Rough figures, taken from calculations and perturbed at random

monoclinic HfO2 [P21/c], F on O's site next to a vacancy of O
functional: approximate HSE06
binding energy for F_O⁰ + V_O⁻¹ → (F_O–V_O)⁻¹ (energy cost of separating the pair): 0.26 eV